orthorhombic MoPd8Pt2 (space group Fmm2, #42) by ML-r2SCAN meta-GGA => predicted electronic band gap 0.00 eV